Estimated by a model fitted to DFT

Calculations on the cobalt interstitial adjacent to a molybdenum-for-hafnium substitution in ferroelectric orthorhombic HfO2 with ML-estimated HSE (remark: shallow levels aren't counted) yield an ε(-2/-3) − Ev of 5.09 eV.
Calculations on a potassium-for-aluminum substitution adjacent to a carbon-for-aluminum substitution in alpha-Al2O3 in R-3c, rhombohedral with ML-estimated HSE (remark: shallow levels aren't counted) yield an ε(-3/-4) − Ev of 6.67 eV.